Machine-learning estimates, not calculations

Cmcm HfTe5(010) on Cmcm Nb2B3(010)
functional: ML-r²SCAN+rVV10
work of separation: 1.7 J/m²

orthorhombic YGe(010)/cubic TbHg(110)
functional: ML-r²SCAN+rVV10
work of separation: 2 J/m²

TiO$_{2}$(100) (P4$_{2}$/mnm)/tetragonal PbF$_{4}$(001)
functional: ML-r²SCAN+rVV10
work of separation: 0.7 J/m²

monoclinic NbSb$_{2}$(001)/zinc-blende BN(100)
functional: ML-r²SCAN+rVV10
remark: this method failed a lab check: work of separation
work of separation: 2.8 J/m²

Fm-3m TiN(100) on P-62m CaAgAs(10-10)
functional: ML-r²SCAN+rVV10
remark: this method failed a lab check: work of separation
work of separation: 1.1 J/m²

C49 ZrSi$_{2}$(010)/tetragonal Co$_{2}$B(101)
functional: ML-r²SCAN+rVV10
work of separation: 4.4 J/m²

TaN(10-10) (P-6m2)/tetragonal CuGaSe$_{2}$(103)
functional: ML-r²SCAN+rVV10
remark: this method failed a lab check: work of separation
work of separation: 0.6 J/m²

P63/mmc Ti2GaN(0001) on Im-3m Li(110)
functional: ML-r²SCAN+rVV10
work of separation: 2.2 J/m²

CrSi2-type TaGe$_{2}$(10-11)/orthorhombic ZnSiN$_{2}$(010)
functional: ML-r²SCAN+rVV10
remark: this method failed a lab check: work of separation
work of separation: 2 J/m²

antifluorite Rh$_{2}$P(111)/cubic ZnS(111)A
functional: ML-r²SCAN+rVV10
remark: this method failed a lab check: work of separation
work of separation: 1.5 J/m²

cubic FeRh(110)/SnSe(100) (Pnma)
functional: ML-r²SCAN+rVV10
remark: this method failed a lab check: work of separation
work of separation: 1.6 J/m²

Pm-3m LuPd(100) on P-3m1 Sm2O2S(0001)
functional: ML-r²SCAN+rVV10
remark: this method failed a lab check: work of separation
work of separation: 2.1 J/m²